Q: What does ML-r²SCAN give for Ba$_{3}$Y$_{2}$O$_{5}$Cl$_{2}$ in I4/mmm?
A: The ⟨ħω_LO⟩ is 39 meV.

Q: What does ML-r²SCAN give for Mg$_{6}$Se$_{5}$S in C2/m?
A: The ⟨ħω_LO⟩ is 40 meV.

Task: estimate the ML-r2SCAN+rVV10 and r2SCAN result for AgTlHPO3 in P1.
Answer: ⟨ħω_LO⟩ 27 meV

Q: What does ML-r²SCAN give for Hg$_{2}$ZnSe$_{3}$ in P$\bar{1}$?
A: The ⟨ħω_LO⟩ is 14 meV.

Q: What does ML-r2SCAN+rVV10 and r2SCAN give for LiAlS$_{2}$ in I$\bar{4}$2d?
A: The ⟨ħω_LO⟩ is 61 meV.

Q: What does ML-r²SCAN give for La$_{2}$SrO$_{4}$ in Cmce?
A: The ⟨ħω_LO⟩ is 55 meV.

Q: What does ML-r2SCAN+rVV10 and r2SCAN give for Sr$_{3}$NbSb$_{3}$O in Pnma?
A: The ⟨ħω_LO⟩ is 21 meV.

Task: estimate the ML-r²SCAN result for Ba(OH)Br in Cc.
Answer: ⟨ħω_LO⟩ 28 meV

Task: estimate the ML-r²SCAN result for Ca$_{6}$Mg$_{7}$F$_{26}$ in Immm.
Answer: ⟨ħω_LO⟩ 53 meV

Task: estimate the ML-r2SCAN+rVV10 and r2SCAN result for Pb$_{3}$O$_{2}$(SO$_{4}$) in P2$_{1}$/m.
Answer: ⟨ħω_LO⟩ 35 meV

Task: estimate the ML-r²SCAN result for Y$_{6}$OsPb$_{2}$O$_{15}$ in R3m.
Answer: ⟨ħω_LO⟩ 56 meV

Task: estimate the ML-r²SCAN result for Nb$_{3}$Al$_{2}$GaO$_{12}$ in Fdd2.
Answer: ⟨ħω_LO⟩ 81 meV

Q: What does ML-r2SCAN+rVV10 and r2SCAN give for Sb$_{2}$STe$_{4}$ in R$\bar{3}$m?
A: The ⟨ħω_LO⟩ is 19 meV.

Task: estimate the ML-r²SCAN result for CaGaBr$_{5}$ in Iba2.
Answer: ⟨ħω_LO⟩ 22 meV

Q: What does ML-r2SCAN+rVV10 and r2SCAN give for Ba$_{3}$O$_{2}$(RuO$_{3}$) in Cmc2$_{1}$?
A: The ⟨ħω_LO⟩ is 40 meV.

Task: estimate the ML-r²SCAN result for EuThSi$_{2}$O$_{7}$ in C2.
Answer: ⟨ħω_LO⟩ 52 meV